# ML estimates for known or invented materials (not simulated directly)

With ML-DFT (r2SCAN), we obtain for BeBi2Se4 (Fd-3m) a ⟨ħω_LO⟩ of 21.1 meV.
Calculations on BeSr2Si2O7 (P-42_1m) with ML-DFT (r2SCAN) yield a ⟨ħω_LO⟩ of 63.5 meV.
Calculations on USr2LiS5 (Cmc2_1) with ML-DFT (r2SCAN) yield a ⟨ħω_LO⟩ of 30.8 meV.
Calculations on SnTiO3 (R-3) with ML-r2SCAN+rVV10 and r2SCAN yield a ⟨ħω_LO⟩ of 71.5 meV.
Calculations on InGeSe (R-3m) with ML-r2SCAN+rVV10 and r2SCAN yield a ⟨ħω_LO⟩ of 25.0 meV.
Calculations on Sc4Sr3Ba3Te2O10 (Pc) with ML-DFT (r2SCAN) yield a ⟨ħω_LO⟩ of 46.6 meV.
With ML-r2SCAN+rVV10 and r2SCAN, we obtain for VRb2TeSe2 (C2/m) a ⟨ħω_LO⟩ of 14.2 meV.
Calculations on In2HgSe2S2 (R-3m) with ML-r2SCAN+rVV10 and r2SCAN yield a ⟨ħω_LO⟩ of 22.5 meV.
With ML-DFT (r2SCAN), we obtain for Ca21Al14Re2As28P5 (Cmc21) a ⟨ħω_LO⟩ of 28.8 meV.
Calculations on Ba9Te3P2Se11 (Pnma) with ML-r2SCAN+rVV10 and r2SCAN yield a ⟨ħω_LO⟩ of 17.0 meV.
With ML-DFT (r2SCAN), we obtain for GaSc3Li4Rb8F24 (Cmmm) a ⟨ħω_LO⟩ of 42.7 meV.
Calculations on Zn3SrO4 (P-1) with ML-DFT (r2SCAN) yield a ⟨ħω_LO⟩ of 54.1 meV.
With ML-DFT (r2SCAN), we obtain for CaZnF4 (I41/a) a ⟨ħω_LO⟩ of 42.2 meV.
Calculations on NaTaP2O8 (C2/m) with ML-DFT (r2SCAN) yield a ⟨ħω_LO⟩ of 69.4 meV.
With ML-DFT (r2SCAN), we obtain for CdMg3O4 (Cmmm) a ⟨ħω_LO⟩ of 75.7 meV.
Calculations on indium(III) bromide (C2/m) with ML-r2SCAN+rVV10 and r2SCAN yield a ⟨ħω_LO⟩ of 21.6 meV.
Calculations on VGaCa2O6 (C2/m) with ML-DFT (r2SCAN) yield a ⟨ħω_LO⟩ of 76.0 meV.
With ML-r2SCAN+U, we obtain for Sn4ZnMg3Se12 (C2/c) a ⟨ħω_LO⟩ of 25.0 meV.
With ML-r2SCAN+rVV10 and r2SCAN, we obtain for Na9Mg6Ta3Be2Te14O6 (Cmcm) a ⟨ħω_LO⟩ of 27.9 meV.
Calculations on K2Sc6Ag2Ge3S14 (Pc) with ML-r2SCAN+rVV10 and r2SCAN yield a ⟨ħω_LO⟩ of 34.0 meV.
Calculations on Sc5CuF8 (F-43m) with ML-DFT (r2SCAN) yield a ⟨ħω_LO⟩ of 48.1 meV.
Calculations on ThGa6Te8 (I-4) with ML-r2SCAN+rVV10 and r2SCAN yield a ⟨ħω_LO⟩ of 18.3 meV.
Calculations on ZnInScTe3Se (P1) with ML-r2SCAN+rVV10 and r2SCAN yield a ⟨ħω_LO⟩ of 23.7 meV.
Calculations on sodium selenide (Fm-3m) with ML-r2SCAN+rVV10 and r2SCAN yield a ⟨ħω_LO⟩ of 28.9 meV.
With ML-DFT (r2SCAN), we obtain for Ca2RuH6 (Fm-3m) a ⟨ħω_LO⟩ of 44.0 meV.
Calculations on Sn2CdZn2GeSb6 (P-1) with ML-r2SCAN+rVV10 and r2SCAN yield a ⟨ħω_LO⟩ of 20.1 meV.
Calculations on BaAuAl2Te4 (I-4) with ML-r2SCAN+rVV10 and r2SCAN yield a ⟨ħω_LO⟩ of 15.5 meV.
Calculations on SnRb2S3 (C2/m) with ML-r2SCAN+rVV10 and r2SCAN yield a ⟨ħω_LO⟩ of 22.3 meV.
Calculations on RbSr2(BO3)Br2 (R32) with ML-DFT (r2SCAN) yield a ⟨ħω_LO⟩ of 28.7 meV.
Calculations on AgYP2Se6 (P-31c) with ML-r2SCAN+rVV10 and r2SCAN yield a ⟨ħω_LO⟩ of 19.7 meV.
Calculations on C8H14O12Hf2 (P21/c) with ML-r2SCAN+rVV10 and r2SCAN yield a ⟨ħω_LO⟩ of 54.0 meV.
With ML-DFT (r2SCAN), we obtain for In2La4O9 (P2_1/c) a ⟨ħω_LO⟩ of 56.2 meV.